A fitted model's guesses for materials that may not exist.

| compound | symmetry | case | functional | remark | result |
|---|---|---|---|---|---|
| Mn7LiO12 | Im-3, no. 204 | - | ML-r2SCAN+U | - | interband ε2 (0.75 eV) 7.6 |
| Ca2SeS | I-42d | at 300 K | ML-r2SCAN+rVV10 | - | lattice thermal conductivity in 100 nm grains 3.94 W/(m K) |
| Ta2Ra4O9 | C2/c, no. 15 | - | ML-r²SCAN | - | net moment 0.000 μB per atom |
| AuNiZr2 | P4/mmm, no. 123 | - | ML-r²SCAN | - | mean field temperature 187 K |
| Pu3TmTl2O12 | R-3m, no. 166 | - | ML-r²SCAN | - | hole mass (along c) 6.4 m_e |
| Sc6O2Te3S | P2/m, no. 10 | - | ML-r2SCAN+rVV10 | - | formation energy with spin-orbit coupling -2.06 eV/atom |
| Ga2CuSrSi2 | P63/mmc, no. 194 | - | ML-r²SCAN | - | reflectance (650 nm) 48.3 % |
| PaAgS3 | Pm-3m, no. 221 | - | ML-r²SCAN | - | r2SCAN gap without the coupling 0.93 eV |
| Ti4P3 on AlSb(001) | - | - | ML-r2SCAN with HSE06 band edges | this method failed a lab check | hole barrier 0.55 eV |
| La4Zr6TaCo3Si8 | P1 | - | ML-r²SCAN | - | spin polarisation of current 6 % |
| La3Zn9Ga7Rh7 | C2/m | - | ML-r²SCAN | - | permittivity at 633 nm (ε2) 17.7 |
| TiFe2Y8 | Amm2, no. 38 | - | ML-r²SCAN | - | rms Fermi velocity 1.55 ×10⁵ m/s |
| Ba2ZnV2O8 | C2/m, no. 12 | at a temperature of 300 K | ML-r²SCAN | - | median lifetime (heat carriers) 3.78 ps |
| Hf2Fe17N3 | R-3m | - | ML-r²SCAN | - | spin polarisation of current 42 % |
| I4/mcm Ta2Ni(211) on P4mm BaTiO3(110) | - | - | ML-r2SCAN+rVV10 | - | interface dipole 0.80 eV |
| CeAsO3 | P21/c, no. 14 | - | ML-r2SCAN+U shifted to the HSE06 gap | - | refractive index at 589 nm 1.97 |